CaSn(BO3)2 [R-3], interstitial H, in the growth that favours it most by ML-r²SCAN with HSE06 band edges (remark: further charges may be stable) → defect formation energy of the 0 charge state for EF at the valence band edge 2.88 eV
monoclinic Li5ReO6 [#12], rhenium vacancy (V(Re)), growth conditions giving the lowest defect formation energy by ML-r²SCAN with HSE06 band edges (remark: further charges may be stable) → defect formation energy of the 0 charge state for EF at the valence band edge 6.24 eV
rhombohedral In6TeO12 [#148], chlorine on the oxygen site (Cl(O)), growth conditions giving the lowest defect formation energy by ML-r²SCAN with HSE06 band edges (remark: further charges may be stable) → defect formation energy of the 0 charge state for EF at the valence band edge 2.72 eV
orthorhombic BaScAlTeAsS5 [#63], scandium vacancy (V(Sc)), growth conditions giving the lowest defect formation energy by ML-r²SCAN with HSE06 band edges (remark: further charges may be stable) → defect formation energy of the 0 charge state for EF at the valence band edge 1.98 eV
hexagonal W7MoSe16 [#187], nitrogen on the selenium site (N(Se)), growth conditions giving the lowest defect formation energy by ML-r²SCAN+rVV10 with HSE06 band edges (remark: further charges may be stable) → defect formation energy of the 0 charge state for EF at the valence band edge 1.43 eV
monoclinic Ba3As14 [#14], selenium on the arsenic site (Se(As)), growth conditions giving the lowest defect formation energy by ML-r²SCAN+rVV10 with HSE06 band edges (remark: further charges may be stable) → defect formation energy of the 0 charge state for EF at the valence band edge 1.69 eV
tetragonal Si3TiO8 [#121], gallium on the titanium site (Ga(Ti)), growth conditions giving the lowest defect formation energy by ML-r²SCAN with HSE06 band edges (remark: further charges may be stable) → defect formation energy of the 0 charge state for EF at the valence band edge 1.70 eV
hexagonal molybdenum sulfoselenide [#187], selenium vacancy (V(Se)), growth conditions giving the lowest defect formation energy by ML-r²SCAN+rVV10 with HSE06 band edges (remark: further charges may be stable) → defect formation energy of the 0 charge state for EF at the valence band edge 1.53 eV
monoclinic Al2Te5 [#9], tellurium vacancy (V(Te)), growth conditions giving the lowest defect formation energy by ML-r²SCAN+rVV10 with HSE06 band edges (remark: further charges may be stable) → defect formation energy of the 0 charge state for EF at the valence band edge 1.14 eV
tetragonal MgCdGe2As4 [#82], lithium on the cadmium site (Li(Cd)), growth conditions giving the lowest defect formation energy by ML-r²SCAN+rVV10 with HSE06 band edges (remark: further charges may be stable) → defect formation energy of the 0 charge state for EF at the valence band edge 0.99 eV
Ta2Ni3S8 [Pbam], Cu on Ni's site, in the growth that favours it most by ML-r²SCAN with HSE06 band edges (remark: further charges may be stable) → defect formation energy of the 0 charge state for EF at the valence band edge 0.56 eV
In2GeS [I-42d], Al on In's site, in the growth that favours it most by ML-r²SCAN+rVV10 with HSE06 band edges (remark: further charges may be stable) → defect formation energy of the 0 charge state for EF at the valence band edge 0.55 eV